Estimated by a model fitted to DFT

Compound & Case & Method & Remark & Position of the -2/-3 level above the VBM [eV] \\
\hline
monoclinic HfO2 & nearest-neighbor pair of a C interstitial and Ta in place of one Hf atom & surrogate HSE06 & shallow levels aren't counted & 5.41 \\